## As$_2$BaO$_{11}$Ta$_2$ [R$\bar{3}$c, No. 167]
ML-HSE06 results
energy of formation: -2.35 eV per atom

## Re$_3$S$_6$Tl$_2$ [C2/c, No. 15], point defect H$_{i}$
ML-r²SCAN with HSE06 band edges results
remark: further charges may be stable
transition level above valence band (+1/0): 1.12 eV

## RbThSbTe [R3m]
ML-r²SCAN+rVV10 results
bulk modulus: 33.9 GPa

## Al$_2$Ga$_2$Ni$_{15}$Ti$_4$Zr$_3$ [P$\bar{6}$m2, No. 187]
ML-r2SCAN results
estimated band gap: 0.00 eV

## Hf$_{34}$Ni$_{27}$Ti$_{39}$ amorphous alloy
ML-r2SCAN results
remark: a learned potential made the glass
formation energy: -0.15 eV/atom

## CdF$_9$Na$_3$Zn$_2$ [P$\bar{1}$, No. 2]
ML-r2SCAN results
hole mass: 2.19 m_e

## a-As$_{39}$Se$_4$Te$_{57}$
ML-r²SCAN+rVV10 results
remark: a learned potential made the glass
density: 5.37 g/cm³

## Sr2La8Si5CO26 [P1]
ML-r2SCAN results
mean electron mass: 10.3 electron masses